trigonal Ti3Y2Si6O22 (P-3) / ML-DFT-r2SCAN / bulk modulus K 117 GPa
triclinic Au3Ag2LiBr12 (P-1) / ML-r2SCAN+rVV10 / bulk modulus K 17.1 GPa
triclinic Ge16S31 (P1) / ML-r2SCAN+rVV10 / bulk modulus K 21.0 GPa
triclinic Cs8W3O16As (P-1) / ML-DFT-r2SCAN / bulk modulus K 20.8 GPa
cubic AlMgLaSr (F-43m) / ML-DFT-r2SCAN / bulk modulus K 34.9 GPa
trigonal Pb2Pa2Li2Se6S3 (P321) / ML-r2SCAN+rVV10 / bulk modulus K 35.4 GPa
hexagonal Fe10Ta4CN5 (P-6m2) / ML-DFT-r2SCAN / bulk modulus K 231 GPa
MgZrPt2 (P21/m) / ML-DFT-r2SCAN / bulk modulus K 143 GPa
hexagonal rubidium tantalate (P6_3/mmc) / ML-DFT-r2SCAN / bulk modulus K 115 GPa
Na4Si23 (Pm-3n) / ML-DFT-r2SCAN / bulk modulus K 79 GPa
trigonal AlYN2 (P3m1) / ML-DFT-r2SCAN / bulk modulus K 168 GPa
Cu3Ag2HfO6 (C2/m) / ML-r2SCAN+U / bulk modulus K 115 GPa
Y2CoRu3Si4 (P-4m2) / ML-DFT-r2SCAN / bulk modulus K 156 GPa
monoclinic Sc7La4P6 (C2/m) / ML-DFT-r2SCAN / bulk modulus K 71 GPa
orthorhombic Sn2Zn4Ca3Sb6 (C222) / ML-r2SCAN+rVV10 / bulk modulus K 46.2 GPa
orthorhombic PbTcNa2 (Pbcm) / ML-DFT-r2SCAN / bulk modulus K 32.4 GPa
hexagonal Mo3C2P (P-6m2) / ML-DFT-r2SCAN / bulk modulus K 311 GPa
tetragonal Pa4Zr8YLa3O32 (I4_1/acd) / ML-r2SCAN+rVV10 / bulk modulus K 187 GPa
tetragonal Zn5Ir4 (I4/mmm) / ML-DFT-r2SCAN / bulk modulus K 205 GPa
tetragonal ZnScBe (P4/mmm) / ML-DFT-r2SCAN / bulk modulus K 88 GPa
orthorhombic Bi2Se2S (P222_1) / ML-DFT-r2SCAN / bulk modulus K 23.5 GPa
Y3ScMn4 (P4/mmm) / ML-DFT-r2SCAN / bulk modulus K 50.4 GPa
monoclinic Li2PoS3 (P2_1/c) / ML-r2SCAN+rVV10 / bulk modulus K 38.7 GPa
Hf18Ba19 (Cm) / ML-DFT-r2SCAN / bulk modulus K 19.3 GPa